# Approximate values from a learned model (not first-principles results)

When the β-Al1.25In0.5Ga0.25O3/β-(Al0.375Ga0.625)2O3 interface on β-Al1.5In0.25Ga0.25O3(001) is calculated with an ML model of a dielectric-dependent hybrid+SOC (remark: this method failed a lab check), the hole barrier from the first layer into the second is 0.0 eV.